Estimates, from a fitted model

ML-estimated Debye temperature θ_D [kelvins]:
AlTaTiV is 325
Ni0.63Au0.37 is 276
Ba0.89Ir4P11.4Ge0.6 is 404
FePd2 is 316
CeNi0.76Te0.04Bi2 is 185
CaGdSbO is 267
GaAgHg2Se4 is 165
Ho7Sc3 is 207